Estimated by a model fitted to DFT

Q: What does ML-predicted r²SCAN+rVV10 give for cubic Ti3InN(111) covered by cubic ScB12(110)?
A: The work of interfacial separation is 4.55 J/m².

Task: estimate the ML-predicted r²SCAN+rVV10 result for Fm-3m SnTe(111) on I4/mmm Ca4As2O(101).
Answer: work of interfacial separation 1.05 J/m²

Q: What does ML-predicted r²SCAN+rVV10 give for Cmcm ScGe2(010) on P63/mmc CrSb(10-10)?
A: The work of interfacial separation is 1.59 J/m².

Task: estimate the ML-predicted r²SCAN+rVV10 result for InSe(0001) (P63/mmc) covered by orthorhombic PtGe2(010) (remark: this method failed a lab check: work of separation).
Answer: work of interfacial separation 0.3 J/m²

Q: What does ML-predicted r²SCAN+rVV10 give for Fm-3m Pt(110) on R-3m MgCN2(01-12) (remark: this method failed a lab check: work of separation)?
A: The work of interfacial separation is 0.92 J/m².

Q: What does ML-predicted r²SCAN+rVV10 give for SiC(111)B (F-43m) covered by hexagonal Nd(0001) (remark: this method failed a lab check: work of separation)?
A: The work of interfacial separation is 3.88 J/m².

Q: What does ML-predicted r²SCAN+rVV10 give for cubic ZnGa2O4(110) covered by tetragonal Ba2CaWO6(112)?
A: The work of interfacial separation is 1.57 J/m².

Q: What does ML-predicted r²SCAN+rVV10 give for Pm-3m LiTl(110) on Pm-3m ScF3(100) (remark: this method failed a lab check: work of separation)?
A: The work of interfacial separation is 0.82 J/m².

Task: estimate the ML-predicted r²SCAN+rVV10 result for orthorhombic NaAlF4(010) covered by hexagonal AlB2(10-12) (remark: this method failed a lab check: work of separation).
Answer: work of interfacial separation 0.44 J/m²

Q: What does ML-predicted r²SCAN+rVV10 give for hexagonal Zr5Si3(10-10) covered by tetragonal MoO2(100)?
A: The work of interfacial separation is 3.05 J/m².

Task: estimate the ML-predicted r²SCAN+rVV10 result for rhombohedral NaRhO2(10-14) covered by cubic TiRu(110) (remark: this method failed a lab check: work of separation).
Answer: work of interfacial separation 3.29 J/m²

Q: What does ML-predicted r²SCAN+rVV10 give for tetragonal InGaP2(112) [zincblende (110)] covered by cubic LiAlSi(110)?
A: The work of interfacial separation is 1.97 J/m².

Task: estimate the ML-predicted r²SCAN+rVV10 result for Fm-3m Fe3Si(111) on P63/mmc Lu(0001).
Answer: work of interfacial separation 3.43 J/m²

Q: What does ML-predicted r²SCAN+rVV10 give for cubic SrO(100) covered by cubic TlCl(110)?
A: The work of interfacial separation is 0.61 J/m².

Q: What does ML-predicted r²SCAN+rVV10 give for C2/m Ga4GeO8(001) on Pnma Ca2Ge(001)?
A: The work of interfacial separation is 1.76 J/m².

Q: What does ML-predicted r²SCAN+rVV10 give for tetragonal Cu2CdGeSe4(001) covered by orthorhombic In4Se3(010)?
A: The work of interfacial separation is 0.33 J/m².

Q: What does ML-predicted r²SCAN+rVV10 give for the Pt(111)/TaSi2(10−11) (C40 type) interface (remark: this method has passed no lab check, and failed one on pairs that react)?
A: The work of separation (WoS) is 4.39 J/m².

Q: What does ML-predicted r²SCAN+rVV10 give for rhombohedral CaSnO3(10-14) covered by orthorhombic SrRuO3(100) (remark: this method failed a lab check: work of separation)?
A: The work of interfacial separation is 1.92 J/m².

Task: estimate the ML-predicted r²SCAN+rVV10 result for rhombohedral AlF3(10-14) covered by cubic NaCl(110).
Answer: work of interfacial separation 0.72 J/m²

Task: estimate the ML-predicted r²SCAN+rVV10 result for monoclinic TiO(201) covered by cubic LaPd3(100).
Answer: work of interfacial separation 2.83 J/m²

Q: What does ML-predicted r²SCAN+rVV10 give for Im-3m Nb(100) on Fm-3m La(110)?
A: The work of interfacial separation is 2.68 J/m².

Task: estimate the ML-predicted r²SCAN+rVV10 result for tetragonal Ni3P(110) covered by hexagonal Y5Si3(10-10).
Answer: work of interfacial separation 3.06 J/m²

Task: estimate the ML-predicted r²SCAN+rVV10 result for P21/m TaS3(10-1) on Pm-3m VRh3(110).
Answer: work of interfacial separation 2.01 J/m²

Task: estimate the ML-predicted r²SCAN+rVV10 result for the W(110)/NbN(001) (rock salt type) interface (remark: this method has passed no lab check, and failed one on pairs that react).
Answer: work of separation (WoS) 3.45 J/m²

Task: estimate the ML-predicted r²SCAN+rVV10 result for Ag(001) on YAlO3(100) (orthorhombic perovskite structure) (remark: this method failed a lab check: a work of adhesion's change between two substrates).
Answer: work of separation (WoS) 0.93 J/m²

Task: estimate the ML-predicted r²SCAN+rVV10 result for orthorhombic Zn2PN3(100) covered by orthorhombic InPO4(010).
Answer: work of interfacial separation 0.72 J/m²

Task: estimate the ML-predicted r²SCAN+rVV10 result for Fm-3m ScB12(100) on Fdd2 Ag2O3(010) (remark: this method failed a lab check: work of separation).
Answer: work of interfacial separation 6.91 J/m²

Task: estimate the ML-predicted r²SCAN+rVV10 result for cubic PtP2(100) covered by cubic SrZrO3(100).
Answer: work of interfacial separation 1.49 J/m²

Task: estimate the ML-predicted r²SCAN+rVV10 result for cubic ThO2(111) covered by cubic TaIr3(111) (remark: this method failed a lab check: work of separation).
Answer: work of interfacial separation 1.49 J/m²

Q: What does ML-predicted r²SCAN+rVV10 give for hexagonal Zr(0001) covered by orthorhombic Y4C5(010)?
A: The work of interfacial separation is 3.63 J/m².

Task: estimate the ML-predicted r²SCAN+rVV10 result for cubic KTaO3(110) covered by cubic Mg2Si(111).
Answer: work of interfacial separation 1.24 J/m²

Task: estimate the ML-predicted r²SCAN+rVV10 result for P63/mmc VP(10-10) on Im-3m Mo(110).
Answer: work of interfacial separation 3.99 J/m²